{"compound": "Hf3Zr6In3W6C7", "space_group": "P4/nmm", "method": "ML-r2SCAN meta-GGA", "formation energy [eV per atom]": -0.64}